This document contains no calculations or measurements, only machine-learned estimates of what each named method would give. Some random noise has been added.

At the estimated HSE06 level, the interstitial-to-cluster binding energy for the defect in Ge made by adding the S interstitial to the N2V cluster (remark: all defects neutral) is 3.9 eV.
Method: estimated HSE06; property: neutral-interstitial binding energy; structure: the defect in diamond cubic Si (Fd-3m) made by adding an extra Ru atom between lattice sites to the vacancy-centred As2V cluster; value: 3.4 eV.
Estimated HSE06 puts the incremental binding energy (separate cluster and interstitial minus the combined complex, all neutral) for a vacancy whose nearest neighbours include three Ge in Si-I after capturing the B interstitial at 6.7 eV.
For the Au(Ge)-Mn(i) associate in zinc blende SiGe (F-43m, #216, ordered alloy), the estimated HSE06 binding energy (neutral pair from neutral constituents, positive if bound) is 1.7 eV.
The value we adopt for the estimated HSE06 pair binding energy for neutral defects (positive = bound) of the Au_Ge–Nᵢ pair in Ge is 1.1 eV.
Our estimated HSE06 estimate of the binding energy (positive if they attract) (between neutral defects) for a complex of a substitutional Fe atom and Mo at an interstitial site (Fe<sub>Ge</sub>–Mo<sub>i</sub>) in Ge is about 2.6 eV.
As for a pair made of an iron interstitial defect and a hydrogen interstitial defect in Si, the E_bind (neutral pair from neutral constituents, positive = bound) with estimated HSE06 comes out at about 1.7 eV.
For the P_Si-Cr_i associate in Si, estimated HSE06 gives the binding energy E_b (positive means attraction) for neutral pair from neutral constituents as 0.35 eV.
For niobium in an interstitial position next to a ruthenium-on-silicon substitution (Nbᵢ–Ru_Si) in zinc-blende SiGe (an ordered alloy), the pairing energy (energy cost of separating the pair) for neutral pair from neutral constituents expected from estimated HSE06 is about 1.6 eV.
